Formula; Space group; Case; Method; Ionization energy [eV]
AgSbS2; Pnma; (010) surface, from the bulk band edges; ML-r2SCAN+rVV10; 5.65
hexagonal Gd3ZnInS7(10-10) surface; P6_3, No. 173; from the bulk band edges; ML-r²SCAN; 6.00